A fitted model's guesses for materials that may not exist (not calculations).

Calculations on Zr$_5$AgSn$_3$ [P6$_3$/mcm] with ML-r2SCAN yield a mean sound speed of 3.06 km/s. With ML-r2SCAN, we obtain for Ge3AuC [P3m1] a mean sound speed of 2.60 km/s. Calculations on Na$_2$ZnGe$_2$S$_6$ [Cc] with ML-r2SCAN yield a mean sound speed of 2.35 km/s. With ML-r²SCAN+rVV10, we obtain for ordered Bi$_4$Se$_{2.5}$S$_{2.5}$ [P$\bar{4}$2$_1$m] a mean sound speed of 1.73 km/s. Calculations on Y5Si2B8 [P4/mbm] with ML-r2SCAN yield a mean sound speed of 5.25 km/s. With ML-r2SCAN, we obtain for Cr$_2$W$_2$Mo$_5$ [P4/nbm] a mean sound speed of 3.67 km/s. With ML-r²SCAN+rVV10, we obtain for BaCaAuBi [F$\bar{4}$3m] a mean sound speed of 1.54 km/s. With ML-r2SCAN, we obtain for La2Cu3 [P-1] a mean sound speed of 1.58 km/s. With ML-r2SCAN, we obtain for NbSnTe3O11 [P21212] a mean sound speed of 2.84 km/s. With ML-r²SCAN+rVV10, we obtain for chalcopyrite LiGaSe$_2$ a mean sound speed of 2.38 km/s. Calculations on YRuPtAg$_2$ [P4/nmm] with ML-r2SCAN yield a mean sound speed of 2.19 km/s. Calculations on K$_3$Li$_4$Ga$_6$Au$_3$O$_{15}$ [P1] with ML-r2SCAN yield a mean sound speed of 2.61 km/s. Calculations on La$_3$Pd$_2$Zn$_4$ [C2/m] with ML-r2SCAN yield a mean sound speed of 1.61 km/s. With ML-r2SCAN, we obtain for NaSr$_3$O$_3$F [I$\bar{4}$3m] a mean sound speed of 3.42 km/s. Calculations on Y$_2$VIr$_3$ [P6$_3$/mmc] with ML-r2SCAN yield a mean sound speed of 2.62 km/s. Calculations on Ti$_5$V$_{10}$Si$_3$C$_6$ [P4mm] with ML-r2SCAN yield a mean sound speed of 5.44 km/s. With ML-r2SCAN, we obtain for LaZn$_2$Al$_5$ [Immm] a mean sound speed of 3.19 km/s. Calculations on NaBiO$_3$ [Pccn] with ML-r2SCAN yield a mean sound speed of 3.03 km/s. Calculations on Sc2Pt3Zn4Ga [P-4m2] with ML-r2SCAN yield a mean sound speed of 1.83 km/s. With ML-r2SCAN, we obtain for BaAg [Cmcm] a mean sound speed of 1.56 km/s. With ML-r2SCAN, we obtain for ZrV$_2$Mo$_2$Se$_{14}$ [F$\bar{4}$3m] a mean sound speed of 2.03 km/s. With ML-r2SCAN, we obtain for Ca$_3$Tb$_4$Mg [Pm$\bar{3}$m] a mean sound speed of 2.08 km/s. With ML-r²SCAN+rVV10, we obtain for Cs$_2$Te [Fm$\bar{3}$m] a mean sound speed of 1.191 km/s. With ML-r2SCAN, we obtain for Ti$_{12}$P$_7$ [P$\bar{6}$] a mean sound speed of 4.84 km/s.